Machine-learning estimates, not calculations

formula	theory	remark	result
cubic LaNi₂(110) on top of hexagonal NbB₂(101̄1)	estimated r²SCAN+rVV10	-	work of interfacial separation 3.2 J m⁻²
Al(111) bonded to SiC(110) (zinc blende type)	estimated r²SCAN+rVV10	this method failed its lab check	work of separation (WoS) 2.6 J m⁻²
Fm-3m Ag(100) on Fm-3m LaTe(100)	estimated r²SCAN+rVV10	-	work of interfacial separation 1.2 J m⁻²
Ibam Ti6Ge5(010) on Pm-3m NdCd(110)	estimated r²SCAN+rVV10	-	work of interfacial separation 2.3 J m⁻²
cubic Fe(110) on top of orthorhombic CaTi₂O₄(001)	estimated r²SCAN+rVV10	-	work of interfacial separation 2.8 J m⁻²
bcc Nb(100) on top of fcc Pt(111)	estimated r²SCAN+rVV10	-	work of interfacial separation 5.3 J m⁻²
Fm-3m Co2MnSi(110) on Cmcm ScSi(010)	estimated r²SCAN+rVV10	-	work of interfacial separation 2.9 J m⁻²
tetragonal Ba₂SnO₄(001) on top of chalcopyrite CuAlTe₂(001)	estimated r²SCAN+rVV10	-	work of interfacial separation 0.5 J m⁻²
tetragonal MgF₂(101) on top of SnSe(100) [Pnma]	estimated r²SCAN+rVV10	-	work of interfacial separation 0.3 J m⁻²
cubic SrMg(110) on top of 1T-PtTe₂(0001)	estimated r²SCAN+rVV10	-	work of interfacial separation 1.3 J m⁻²
orthorhombic IrGe(001) on top of monoclinic Ta₂O₅(100)	estimated r²SCAN+rVV10	this method failed a lab check: work of separation	work of interfacial separation 0.8 J m⁻²
Fm-3m Pd(111) on Pbam Y4C5(010)	estimated r²SCAN+rVV10	-	work of interfacial separation 3.8 J m⁻²